Surrogate-model predictions for materials that may not exist (not first-principles results)

ML-DFT-r2SCAN gives PtNi5Ge6 (space group Immm) an interband contribution to ε2 at 0.5 eV of 63.
ML-r2SCAN+U and HSE06 predicts that MgSn(LaO3)2 (space group R-3) has a reflectance R (hν < Eg) of 0.11.
ML-r2SCAN+rVV10 gives R-3m MoB2(01-12) on Fm-3m HfO2(110), fit 4 a minimum distance across the interface d_min of 1.6 angstrom.
ML-DFT-r2SCAN gives RuHf2Zn (space group P4/mmm) a reflectance dip wavelength of 390 nm.